Throughout this document, values are a machine-learned model's estimates of what the named functional would produce, not calculations or measurements. Some random noise has been added.

The ML-predicted r2SCAN functional places the relaxed separation energy per unit area for Ta(110) deposited over Zr at 2.9 atoms per nm² on tetragonal zirconia-type ZrO2(101) (remark: not checked against measurements) at about 0.7 J/m².
Density functional theory with ML-predicted r2SCAN puts the work of adhesion (energy per area to part the interface into relaxed surfaces, leaving the impurity where the energy is lower) for a film of Ni(001) on β-YF3-type YF3(111) with Ti at 0.89 monolayer coverage at the interface (remark: not checked against measurements) at 1.3 J/m2.
With exchange and correlation described by ML-predicted r2SCAN+rVV10, the relaxed work of adhesion for Fe(110) on ZrO2(001) (baddeleyite structure) with F at 13.0 atoms per nm² trapped beneath the film (remark: this method failed a lab check: a work of adhesion's change between two substrates) is about 1.51 J/m2.
According to ML-predicted r2SCAN+rVV10, the film-substrate work of separation (including relaxation, with the impurity remaining on the surface where it is more stable) for Mo(110) on ZrN(110) (rock salt structure) with 0.50 ML of Cl trapped beneath the film (remark: this method has passed no lab check, and failed one on pairs that react) equals about 0.7 J/m2.
Note on the interface between Cd(0001) and B-ended aluminium diboride-type ScB2(11-21) containing 1.3e15 S atoms per square centimetre (remark: not checked against measurements): relaxed work of separation (cost per unit area of detaching the film, with the impurity on the more favourable face) with ML-predicted r2SCAN is 0.65 J/m².
In ML-predicted r2SCAN+rVV10, the relaxed work of separation (impurity left on the energetically preferred surface) associated with the Mo(110)/ZrO2(001) (tetragonal zirconia structure) junction incorporating 4.4 C atoms per square nanometre (remark: this method failed a lab check: a work of adhesion's change between two substrates) is 1.4 J/m2.
Modelling Al(001) on C54-type TiSi2(111) with 3.7 atoms/nm² of B trapped beneath the film (remark: this method has passed no lab check, and failed one on pairs that react) with ML-predicted r2SCAN+rVV10, one finds that the relaxed work of separation (impurity left on the energetically preferred surface) is about 2.0 J/m2.
ML-predicted r2SCAN predicts the relaxed interfacial work of separation for the interface between Ti(0001) and fluorite-type CaF2(111) containing an amount of F equivalent to 0.67 ML (remark: not checked against measurements) to be 0.57 J/m2.
For CuAu(101)/B-ended aluminium diboride-type NbB2(0001) with 12.0 Mn atoms per square nanometre between film and substrate (remark: not checked against measurements), the ML-predicted r2SCAN impurity-modified work of separation is 2.7 J/m².
If ML-predicted r2SCAN is used for the Au(111)/rhombohedral trifluoride-type AlF3(11-20) stack with 0.30 ML of H between the layers (remark: not checked against measurements), the resulting work of separation is about 0.1 J/m2.
For the relaxed work of separation (impurity left on the energetically preferred surface) for Cu(111) on X1 oxyorthosilicate-type La2SiO5(100) with 4.8 atoms/nm² of B between them (remark: this method failed a lab check: a work of adhesion's change between two substrates), the ML-predicted r2SCAN+rVV10 value is 1.4 J/m2.
For the Ag(111)/β-YF3-type YF3(111) interface with 5.0 atoms of H per square nanometre (remark: not checked against measurements), we find the ML-predicted r2SCAN relaxed separation energy per unit area to be 0.22 J/m².
The predicted relaxed work of separation for Ca(001)/WC-ended ζ-Fe2N-type W2C(110) with an amount of P equivalent to 1.88 ML between film and substrate (remark: this method has passed no lab check, and failed one on pairs that react), using ML-predicted r2SCAN+rVV10, is 2.0 J/m2.
The ML-predicted r2SCAN prediction for the relaxed adhesion energy (work per area to split the interface, minimized over which surface keeps the impurity) of the Ni(001)/baddeleyite-type ZrO2(-111) stack with 9.0 atoms/nm² of F between the layers (remark: not checked against measurements) is about 1.53 J/m².
Here the relaxed work of adhesion for Nb(110) on BaO-ended cubic perovskite-type BaTiO3(001) with N at an areal density of 5.3 nm^-2 between them (remark: this method failed a lab check: a work of adhesion's change between two substrates) is given by ML-predicted r2SCAN+rVV10 as 1.1 J/m2.
The work of separation for the V(110)/TiO2(100) (rutile structure) junction incorporating 6.2 atoms of Al per square nanometre (remark: not checked against measurements), according to ML-predicted r2SCAN, is 1.66 J/m².
